{"compound": "K2Ni2ThS6", "space_group": "C2/m", "method": "ML-DFT-HSE06", "estimated band gap [eV]": 1.52}
{"compound": "interface between MgEr and c-BN(001)", "method": "ML-r2SCAN with HSE06 band edges", "remark": "this method failed a lab check; 4f levels left out", "electron barrier [eV]": 3.27}
{"compound": "Au5 Er2 Pd5", "space_group": "C2/m, No. 12", "method": "ML-DFT-r2SCAN", "plasma frequency [eV]": 4.09}
{"compound": "Ba3 Sn2 Sr1", "space_group": "Ibam, No. 72", "system": "at 300 K", "method": "ML-DFT-r2SCAN", "isotopically pure lattice thermal conductivity [W/(m K)]": 0.77}
{"compound": "B4 H12 O3 Sr3", "space_group": "Cmc21, No. 36", "method": "ML-DFT-HSE06", "electronic permittivity": 2.74}
{"compound": "Hg1 Se1 Te1 Zn1", "space_group": "R3m, No. 160", "method": "ML-r2SCAN+rVV10", "mean lattice thermal conductivity with one isotope of each element at 300 K by the Boltzmann equation in r2SCAN [W/(m K)]": 1.43}
{"compound": "amorphous Si56Al44 oxynitride with 32% N", "method": "ML-r2SCAN+rVV10", "remark": "a learned potential made the glass", "density [g/cm³]": 2.86}
{"compound": "Na2PtO2(001) (Immm)/La2O3(110) (Ia-3) stack", "method": "ML-r2SCAN+rVV10 with HSE06 band edges", "valence offset (film less substrate) [eV]": 1.48}
{"compound": "Ni2TiO4", "space_group": "P21", "method": "ML-DFT-HSE06", "estimated band gap [eV]": 3.72}
{"compound": "As3 Ge1 K1 Mn1 Ni1 O12", "space_group": "P-1, No. 2", "system": "at 300 K", "method": "ML-r2SCAN+U", "isotopically pure lattice thermal conductivity [W/(m K)]": 2.24}
{"compound": "Pd", "system": "dilute Ta dopant", "method": "ML-DFT-r2SCAN", "heat of solution from its element [eV]": -2.93}
{"compound": "C1 Ga10 O20 Ra3", "space_group": "C2/m, No. 12", "system": "(100) surface plane, from the bulk band edges", "method": "ML-DFT-r2SCAN", "ionization potential [eV]": 5.66}